Estimated by a model fitted to DFT

ML-r²SCAN+rVV10 run on Pnma SrCO3(100) on P63/mmc MgMoN2(0001) finished: ideal work of separation (W_sep) = 1.13 J/m^2